These calculated values have been blurred a little, so none is exact.

Using approximate r²SCAN, we find that the vacancy–solute binding energy (positive values indicate attraction) for diffusion of the Re_Nb-V_Nb complex in bcc Nb (Im-3m) is about 0.18 eV.
With approximate r²SCAN, the vacancy–solute binding energy (positive values indicate attraction) for diffusion of the Ga_W-V_W complex in bcc W (Im-3m) is 0.40 eV.
Next is diffusion of the Cr_Ir-V_Ir complex in fcc Ir (Fm-3m), where approximate r²SCAN puts the vacancy–solute binding energy (positive values indicate attraction) at about -0.22 eV.
Turning to diffusion of the Cu_Ti-V_Ti complex in hcp Ti (P6₃/mmc), the approximate r²SCAN vacancy–solute binding energy (positive values indicate attraction) amounts to 0.1 eV.
Question: For diffusion of the Co_Ag-V_Ag complex in fcc Ag (Fm-3m), what is the vacancy–solute binding energy (positive values indicate attraction) in approximate r²SCAN? Answer: -0.04 eV.
For diffusion of the Au_Cu-V_Cu complex in fcc Cu (Fm-3m), the vacancy–solute binding energy (positive values indicate attraction) expected from approximate r²SCAN is 0.2 eV.
